Wherever a method is named below, the value is a machine-learned estimate of what it would give, not a calculation or measurement. Some random noise has been added.

ML-estimated HSE06 puts the complex binding energy (sum of the two neutral formation energies minus that of the neutral pair) for CeO2 containing one Y atom in place of a host Ce atom and the Ce vacancy as nearest neighbours at about -0.4 eV.
Modelling Te on the S sublattice next to Br occupying one S site in monolayer WS2 with ML-estimated HSE06, one finds that the neutral-pair binding energy is 0.38 eV.
The segregation energy (minimum dopant energy over interface sites minus its energy within the semiconductor) obtained with ML-estimated r2SCAN for the Mo interstitial where Ru meets Ge(110) (remark: an idealized interface) is -3.80 eV.
In ML-estimated HSE06, the binding energy associated with the nearest-neighbour pair of one Bi atom in place of a host O atom and a single Mn interstitial in Al2O3 (R-3c) (remark: all defects neutral) is 3.7 eV.
Result for the Zn_Si substitutional defect at the interface between W (bcc) and Si(111) (remark: an idealized interface), ML-estimated r2SCAN level, minimum segregation energy (interface minus semiconductor interior, at the most favourable site): about -1.6 eV.
In ML-estimated r2SCAN+rVV10, the relaxed work of adhesion associated with an interface holding a sheet density of 7.6e14 P atoms per cm² between Ni(001) and TiO2-ended BaTiO3(001) (cubic perovskite structure) (remark: this method failed a lab check: a work of adhesion's change between two substrates) is 0.8 J/m².
For the pair binding strength (energy by which the neutral pair lies below its separate neutral constituents) for an interstitial Hf atom and Te at a site normally held by Si side by side in silicon, the ML-estimated HSE06 value is 0.7 eV.
Property: relaxed film-substrate work of separation; system: the W(110)/La2SiO5(-101) (X1 oxyorthosilicate structure) interface with H at an areal density of 6.2 nm^-2 (remark: not checked against measurements); ML-estimated r2SCAN value: 0.5 J/m2.
If ML-estimated r2SCAN+rVV10 is used for a film of Nb(110) on LiF(110) (rock salt structure) with a sheet density of 1.2e15 Cl atoms per cm² at the interface (remark: this method failed a lab check: a work of adhesion's change between two substrates), the resulting separation energy per unit area (after relaxation, impurity kept on the side that minimizes the energy) is about 0.3 J/m2.
With the ML-estimated r2SCAN functional, the best-site segregation energy (interface minus semiconductor interior) for the N interstitial at the junction of Os and Si(110) (remark: an idealized interface) works out to -2.1 eV.
With exchange and correlation described by ML-estimated r2SCAN, the segregation energy (dopant energy at the best interface site minus that inside the semiconductor) for the Zn_i defect at the junction of Ta and Si(110) (remark: an idealized interface) is about -2.5 eV.
The predicted overall binding energy for a vacant site bordered by three Se and one Mg in substitutional positions in germanium (remark: all defects neutral), using ML-estimated HSE06, is about 7.7 eV.
Within ML-estimated HSE06, the neutral complex binding energy for the vanadium-on-W substitution as a nearest neighbour of one Al atom adsorbed on the sheet in monolayer WSe2 comes to 2.0 eV.
We consider substitutional N on the Ge site at the buried interface of Ni3Si-covered Ge(111) (remark: an idealized interface), for which the ML-estimated r2SCAN dopant segregation energy (positive if the dopant prefers the semiconductor interior to every interface site) is -1.87 eV.
Our ML-estimated HSE06 estimate of the binding energy (neutral pair relative to its separate neutral parts, positive if bound) for θ-Al2O3 with the Cd_Al substitutional defect sitting right next to the Al vacancy is about 2.0 eV.
